According to ML-r2SCAN meta-GGA, MgO4TiZn in Cm (at T = 300 K) has a monoisotopic lattice thermal conductivity of 8.1 W/(m K). At the ML-r2SCAN meta-GGA level, La2Ga3O6N in R3m (temperature: 300) shows an average lattice thermal conductivity κ_L at 300 K without isotope scattering (Boltzmann transport equation, r2SCAN) of 2.53 W/(m K). At the ML-r²SCAN+rVV10 level, BaBi2Mg2 in P-3m1 (at T = 300 K) shows a monoisotopic lattice thermal conductivity of 6.4 W/(m K). According to ML-r2SCAN meta-GGA, AlCaLaO4 in I4mm (at T = 300 K) has a monoisotopic lattice thermal conductivity of 6.8 W/(m K).